According to ML-G0W0 with spin-orbit coupling, Li2TeS3 (No. 147) has an estimated electronic band gap of 2.7 eV. According to ML-DD-r2SCANH with spin-orbit coupling, Ca9B2C4Cl8 (R-3) has an estimated electronic band gap of 3.4 eV. At the ML-GW (G0W0 from r2SCAN) level, Ag3SbS4 (Pmn21) shows an estimated electronic band gap of 1.1 eV. According to ML-HSE06 hybrid DFT, CsRb2CaBr5 (No. 71) has an estimated electronic band gap of 5.2 eV. According to ML-HSE06 hybrid DFT, Cs2ThBrCl5 (I4mm) has an estimated electronic band gap of 5.9 eV. According to ML-HSE06 hybrid DFT, BaZn3GeN4 (I41/a) has an estimated electronic band gap of 2.5 eV. According to ML-HSE06 hybrid DFT, TlAgF4 (No. 65) has an estimated electronic band gap of 1.3 eV. At the ML-HSEsol level, Dy2SiO4Se (No. 57) (remark: 4f levels left out) shows an estimated electronic band gap of 3.6 eV.